Output of a DFT surrogate for known or invented materials:

compound; symmetry; theory; result
Y3Ir2Au; P4/mmm; ML-r²SCAN, quasi-harmonic to first order; mean linear thermal expansion at 300 K by r2SCAN 11 10⁻⁶/K
CdZnAlAsSe2; P2, no. 3; ML-r²SCAN+rVV10; mean linear thermal expansion at 300 K 6 ppm/K
La2PdGe3; Pmm2; ML-r²SCAN, quasi-harmonic to first order; mean linear thermal expansion at 300 K by r2SCAN 11 10⁻⁶/K
SrY3Hf7Si18; P4/mmm, no. 123; ML-r²SCAN; mean linear thermal expansion at 300 K 10 ppm/K
GdZn2Cu2Pb; Cmmm, no. 65; ML-r²SCAN, quasi-harmonic to first order; mean linear thermal expansion at 300 K by r2SCAN 18 10⁻⁶/K
Sc4SiSe3; P2/c, no. 13; ML-r²SCAN, quasi-harmonic to first order; mean linear thermal expansion at 300 K by r2SCAN 12 10⁻⁶/K
CPO-27-Ni (C8H2Ni2O6); -; ML-r²SCAN; mean linear thermal expansion at 300 K 12 ppm/K
Mo2GeB2; Immm; ML-r²SCAN; mean linear thermal expansion at 300 K 7 ppm/K
TiTaCo6; Fm-3m, no. 225; ML-r²SCAN, quasi-harmonic to first order; mean linear thermal expansion at 300 K by r2SCAN 10 10⁻⁶/K
HfAl3Si; P4_2/nmc, no. 137; ML-r²SCAN, quasi-harmonic to first order; mean linear thermal expansion at 300 K by r2SCAN 11 10⁻⁶/K
Ca3HfZn10Pt5Au15; P4/mmm, no. 123; ML-r²SCAN, quasi-harmonic to first order; mean linear thermal expansion at 300 K by r2SCAN 16 10⁻⁶/K
SmTm9Bi2Pt2Hf7Ge2SiO42; C2/m; ML-r²SCAN, quasi-harmonic to first order; mean linear thermal expansion at 300 K by r2SCAN 8 10⁻⁶/K
Pt2Ir; Cmcm; ML-r²SCAN, quasi-harmonic to first order; mean linear thermal expansion at 300 K by r2SCAN 8 10⁻⁶/K
MgCo6Si16Se; Fmm2; ML-r²SCAN, quasi-harmonic to first order; mean linear thermal expansion at 300 K by r2SCAN 9 10⁻⁶/K
Ca6Y2Al4O15; C2/m, no. 12; ML-r²SCAN, quasi-harmonic to first order; mean linear thermal expansion at 300 K by r2SCAN 9 10⁻⁶/K
TlBi3O4Br2; Amm2, no. 38; ML-r²SCAN, quasi-harmonic to first order; mean linear thermal expansion at 300 K by r2SCAN 17 10⁻⁶/K
Cu2CdSnTe4; I-42m, no. 121; ML-r²SCAN+rVV10, quasi-harmonic to first order; mean linear thermal expansion at 300 K by r2SCAN 9 10⁻⁶/K
AlSn2Te; P3m1, no. 156; ML-r²SCAN, quasi-harmonic to first order; mean linear thermal expansion at 300 K by r2SCAN 7 10⁻⁶/K
Ba6SnO8; Fm-3m; ML-r²SCAN, quasi-harmonic to first order; mean linear thermal expansion at 300 K by r2SCAN 12 10⁻⁶/K
NaAl3Ge; P4/nmm, no. 129; ML-r²SCAN; mean linear thermal expansion at 300 K 21 ppm/K
Y2CH; R-3m, no. 166; ML-r²SCAN, quasi-harmonic to first order; mean linear thermal expansion at 300 K by r2SCAN 9 10⁻⁶/K
SrV2O6 (strontium metavanadate); P2_1/c, no. 14; ML-r²SCAN, quasi-harmonic to first order; mean linear thermal expansion at 300 K by r2SCAN 12 10⁻⁶/K
Mg2NiO3; P-3m1, no. 164; ML-r²SCAN, quasi-harmonic to first order; mean linear thermal expansion at 300 K by r2SCAN 10 10⁻⁶/K
Re2MnB2; P-3m1, no. 164; ML-r²SCAN; mean linear thermal expansion at 300 K 6 ppm/K
LuB; R-3m, no. 166; ML-r²SCAN+rVV10, quasi-harmonic to first order; mean linear thermal expansion at 300 K by r2SCAN 8 10⁻⁶/K
Ta4C5; I4/m, no. 87; ML-r²SCAN, quasi-harmonic to first order; mean linear thermal expansion at 300 K by r2SCAN 5 10⁻⁶/K
Ni3CuGe6; I4/mmm; ML-r²SCAN, quasi-harmonic to first order; mean linear thermal expansion at 300 K by r2SCAN 17 10⁻⁶/K
NaSb3O8; P2_1/c, no. 14; ML-r²SCAN, quasi-harmonic to first order; mean linear thermal expansion at 300 K by r2SCAN 6 10⁻⁶/K
NdHf2N3; P-3m1, no. 164; ML-r²SCAN; mean linear thermal expansion at 300 K 7 ppm/K
MnMgF6; I-42d, no. 122; ML-r²SCAN+U; mean linear thermal expansion at 300 K 18 ppm/K
Na5Ge3; Cmmm, no. 65; ML-r²SCAN; mean linear thermal expansion at 300 K 34 ppm/K
Mg3W2Mo3N10; R3m, no. 160; ML-r²SCAN+rVV10, quasi-harmonic to first order; mean linear thermal expansion at 300 K by r2SCAN 4 10⁻⁶/K